Estimated by a model fitted to DFT

4H-SiC, (Al_C–Al_Si) defect complex
functional: ML-predicted hybrid DFT (HSE06)
remark: shallow levels aren't counted
(−/2−) double acceptor level above the valence band: 2.43 eV